Values estimated by a neural network for materials that may not exist (not first-principles results):

TaAuZn in P-62m was studied in ML-r2SCAN, where its imaginary part of the interband dielectric function at 2 eV equals 24.7. La2Pt2Ga3 in C2/m was studied in ML-r2SCAN, where its reflectance at 633 nm equals 58.5 %. Within ML-r2SCAN+rVV10, La2Zn8Bi8Te26Pt3 in P-4 is found to have a hydrostatic bulk modulus of 39 GPa. Within ML-r2SCAN, TiRh2ZnN in P4/mmm is found to have an elastic tensor component C66 of 79.6 GPa. Within ML-r2SCAN, Al6CuRhSe2S8 in Cc is found to have a maximum shear piezoelectric coefficient d of 7.4 pC/N. Within ML-r2SCAN, Nb18GeP2Rh3 in Pm-3 is found to have a negative of the ratio of the real to the imaginary part of the permittivity at 633 nm of 0.22. Within ML-r2SCAN, BaTe3N3 in Pm-3n is found to have an elastic tensor component C11 of 95 GPa. Sn2(SiO3)F2 in Pbcn was studied in ML-r2SCAN + spin-orbit coupling, where its valence-band spin splitting Δv equals 0.00 meV.